Estimated by a model fitted to DFT

MgBr₂(0001) deposited on KLaO₂(0001)
functional: estimated r2SCAN+rVV10
work of separation: 0.15 J/m²